Machine-learning estimates for possibly hypothetical materials

ML-r²SCAN predicts that a single Gd ↔ La site swap in LaGdZr2O7 (Imma) (charge: 0) has a formation energy of a pair of neighbouring anti-site defects of 0.0 eV.

ML-r²SCAN gives a single In ↔ S site swap in LiIn2S4 (Fd-3m) (charge: 0) a formation energy of a pair of neighbouring anti-site defects of 1.9 eV.

ML-r²SCAN gives a single Rh ↔ Re site swap in ReRh3 (P63/mmc) (charge: 0) a formation energy of a pair of neighbouring anti-site defects of 0.7 eV.

ML-r²SCAN gives Ga and Zn on each other's sites in Zn2Ga (I4/mmm) (charge: 0) a formation energy of a pair of neighbouring anti-site defects of 0.2 eV.

ML-r²SCAN gives Pd and In on each other's sites in LaPd2In5 (Immm) (charge: 0) a formation energy of a pair of neighbouring anti-site defects of 1.0 eV.

ML-r²SCAN predicts that Au and Sr on each other's sites in SrAuS3 (P21/c) (charge: 0) has a formation energy of a pair of neighbouring anti-site defects of 2.1 eV.

ML-r²SCAN+rVV10 gives a single V ↔ S site swap in CsNa2VS4 (I-4m2) (charge: 0) a formation energy of a pair of neighbouring anti-site defects of 5.6 eV.

ML-r²SCAN predicts that a single Pt ↔ Ta site swap in TaPt (P4/nmm) (charge: 0) has a formation energy of a pair of neighbouring anti-site defects of 2.5 eV.